Rough figures, taken from calculations and perturbed at random.

Using approximate PBE0, we find that the E_bind for (Cl_O–Nb_Zr)^- from Cl_O^0 + Nb_Zr^- (positive if bound) for Cl_O–Nb_Zr in baddeleyite (ZrO2) is about 0.09 eV.
For Ta_Hf–V_O in ordered Hf0.5Zr0.5O2 (Pc, chemically ordered alloy) (remark: some electrons of Ta_Hf–v_O(-5) may be the host's own; Ta_Hf–v_O(-5) may not be converged; some electrons of Ta_Hf(-3) may be the host's own), the approximate PBE0 E_bind for (Ta_Hf–V_O)^5- from Ta_Hf^3- + V_O^2- (positive if bound) is 0.4 eV.
For Ca_Ga–Sn_Ga in GaN, the E_bind for (Ca_Ga–Sn_Ga)^0 from Ca_Ga^- + Sn_Ga^+ (positive if bound) at the approximate HSE level of theory is about 0.40 eV.
Entry for O_C–Si_C in 4H-SiC: approximate HSE E_bind for (O_C–Si_C)^0 from O_C^0 + Si_C^0 (positive if bound) = about 2.0 eV.
The E_bind for (O_C–Sc_Si)^+ from O_C^2+ + Sc_Si^- (positive if bound) for O_C–Sc_Si in 4H-SiC, according to approximate r²SCAN, is about 1.95 eV.
Here the E_bind for (Si_Hf–N_i)^3+ from Si_Hf^0 + N_i^3+ (positive if bound) for Si_Hf–N_i in monoclinic HfO2 (P21/c) (remark: N_i can rearrange into a lower defect) is given by approximate PBE0 as about 2.9 eV.
The table lists the approximate PBE0 E_bind for (O_N–Zr_Al)^- from O_N^- + Zr_Al^0 (positive if bound) for O on N's site next to Zr on Al's site in wurtzite AlN (P63mc) as about 1.61 eV.
Question: For C_N–F_N in GaN, what is the E_bind for (C_N–F_N)^+ from C_N^- + F_N^2+ (positive if bound) in approximate HSE? Answer: 1.34 eV.
